Predictions of a model fitted to DFT for real and hypothetical materials (not first-principles results)

According to ML-r2SCAN+rVV10, quasi-harmonic to first order, tetragonal CaCd$_{2}$ZnTe$_{4}$ in I$\bar{4}$ has a mean linear thermal expansion at 300 K by r2SCAN of 4.7 10⁻⁶/K.
According to ML-r²SCAN, BeCdSi2P4 in I-4 has a mean linear thermal expansion at 300 K of 5.3 ppm/K.
At the ML-r2SCAN, quasi-harmonic to first order level, hexagonal trisodium nitride in P6/mmm shows a mean linear thermal expansion at 300 K by r2SCAN of 33.9 10⁻⁶/K.
At the ML-r2SCAN, quasi-harmonic to first order level, orthorhombic HfTi$_{3}$C$_{4}$ in Cmmm shows a mean linear thermal expansion at 300 K by r2SCAN of 6.3 10⁻⁶/K.
At the ML-r²SCAN level, tetragonal Hf$_{2}$Ta$_{4}$C$_{5}$ in I4/mmm shows a mean linear thermal expansion at 300 K of 5.3 ppm/K.
According to ML-r2SCAN, quasi-harmonic to first order, orthorhombic Sr$_{3}$Y$_{2}$O$_{6}$ in Pmc2$_{1}$ has a mean linear thermal expansion at 300 K by r2SCAN of 10.6 10⁻⁶/K.
According to ML-r2SCAN, quasi-harmonic to first order, trigonal Ca$_{3}$IZn$_{4}$ in P3m1 has a mean linear thermal expansion at 300 K by r2SCAN of 21.4 10⁻⁶/K.
At the ML-r2SCAN, quasi-harmonic to first order level, tetragonal TiW$_{8}$ in I4/mmm shows a mean linear thermal expansion at 300 K by r2SCAN of 4.6 10⁻⁶/K.